Surrogate-model predictions

Formula	Symmetry	System	Method	Remark	Result
tetragonal SrTiO3	I4/mcm	Zn on Sr's site next to interstitial Cu	surrogate HSE	-	pairing energy (> 0 is attractive) for neutral defects 0.62 eV
indium gallium zinc oxide InGaZnO₄	P2/m	(Zn(Ga) + Sr(Zn)) complex, modeled as an ordered alloy	ML-predicted HSE	-	pairing energy (> 0 is attractive) for Sr(Zn)× + Zn(Ga)× -> (Sr(Zn)-Zn(Ga))× 0.17 eV
calcium fluoride CaF₂	Fm3̄m	(Oᵢ + Sr(Ca)) complex	ML-HSE	-	pairing energy (> 0 is attractive) for neutral defects 0.33 eV
2H-S₂W	-	(O(S) + Mg(W)) complex	estimated HSE	shallow levels aren't counted	double acceptor level (-/2-) above Ev 0.66 eV
3C-GaP	-	(Si(Ga) + Al(Ga)) complex	ML-HSE	-	pairing energy (> 0 is attractive) for n-type limit, EF = Ec 0 eV
2H-Se₂W	P6₃/mmc	(Vac(Se) + C(Se)) complex	surrogate HSE	-	pairing energy (> 0 is attractive) for neutral defects 1.08 eV
bromellite (BeO)	-	(Te(O) + P(O)) complex	ML-HSE	-	pairing energy (> 0 is attractive) for p-type limit, EF = Ev -1.69 eV
B4 OZn	-	(Znᵢ + Li(Zn)) complex	surrogate HSE	-	pairing energy (> 0 is attractive) for Li(Zn)′ + Znᵢ•• -> (Li(Zn)-Znᵢ)• 2.31 eV
bixbyite In₂O₃	-	interstitial aluminum diffusion, charge state +1	estimated HSE	-	migration barrier 1.39 eV
w-AlN	-	(Mg(Al) + As(N)) complex	estimated HSE	-	pairing energy (> 0 is attractive) for p-type limit, EF = Ev 2.75 eV
monoclinic O₂Zr	P2₁/c	(Zn(Zr) + N(O)) complex	ML-predicted HSE	shallow levels aren't counted	donor level (+/0) above Ev 2.44 eV
ordered zinc-blende In₀.₅Ga₀.₅As	-	interstitial boron diffusion, charge state -1	ML-estimated r²SCAN	-	migration barrier 0.98 eV
wurtzite GaN	P63mc	Sn on Ga's site next to interstitial Cu	ML-HSE	shallow levels aren't counted	transition level (2+/0) above Ev 2.52 eV
rutile GeO₂	-	(Hᵢ + C(O)) complex	ML-HSE	shallow levels aren't counted	transition level (5+/3+) above Ev 0.91 eV
ferroelectric orthorhombic HfO₂	-	(Mnᵢ + Vac(Hf)) complex	surrogate HSE	-	pairing energy (> 0 is attractive) for n-type limit, EF = Ec -0.41 eV
β-Ga₂O₃	-	carbon–vacancy pair moving on the gallium sublattice, charge state -2	estimated r²SCAN	-	migration barrier 2.96 eV
alpha-quartz O₂Si	-	(P(Si) + Nb(Si)) complex	ML-HSE	-	pairing energy (> 0 is attractive) for EF = Ev + Eg/2 -0.18 eV
O₄SiZr	I4₁/amd	(Mo(Si) + Li(Zr)) complex	ML-HSE	shallow levels aren't counted	double acceptor level (-/2-) below Ec 2.42 eV
hexagonal BN	-	(Niᵢ + Fe(B)) complex	surrogate HSE	-	pairing energy (> 0 is attractive) for neutral defects 1.72 eV
rutile (O₂Ti)	-	(Vac(Ti) + Be(Ti)) complex	estimated HSE	-	pairing energy (> 0 is attractive) for Be(Ti)′′ + Vac(Ti)× -> (Be(Ti)-Vac(Ti))′′ 0.4 eV
β-N₄Si₃	-	interstitial sulfur diffusion, charge state +1	ML-r²SCAN	-	migration barrier 0.72 eV
zinc-blende TeZn	-	interstitial sulfur diffusion, charge state 0	ML-predicted r²SCAN	-	migration barrier 0.58 eV
4H-SiC	P63mc	B on C's site next to F on Si's site	ML-HSE	shallow levels aren't counted	double donor level (2+/+) above Ev 0.81 eV
Si2N2O	Cmc21	Hf on Si's site next to interstitial N	estimated HSE	-	pairing energy (> 0 is attractive) for Hf(Si)× + Nᵢ•• -> (Hf(Si)-Nᵢ)•• 0.64 eV